Neural-network predictions for known or invented materials:

When KCuAsO4 [R-3] is calculated with ML-r²SCAN+U, the energy of zero-point lattice vibrations is 65.2 meV/atom.